Task: estimate the ML-r2SCAN result for Mg$_{2}$Zn$_{21}$Ga$_{12}$Sn (P2$_{1}$).
Answer: predicted bandgap 0.00 eV

Q: What does ML-r2SCAN with hybrid band edges give for a GaN channel with an a-Nb$_{0.6}$Ti$_{0.4}$O$_{2.3}$ dielectric (remark: a learned potential made the glass; this method failed a lab check)?
A: The conduction band discontinuity (Nb$_{0.6}$Ti$_{0.4}$O$_{2.3}$ minus GaN) is 0.73 eV.

Q: What does ML-r2SCAN give for Sr$_{15}$Zn$_{2}$Co$_{10}$Sn$_{3}$ (Cmmm)?
A: The plasma frequency ω$_{p}$ is 1.45 eV.

Task: estimate the ML-r2SCAN result for CeSi$_{3}$S$_{4}$ (Pm-3n).
Answer: K$_{0}$ 68 GPa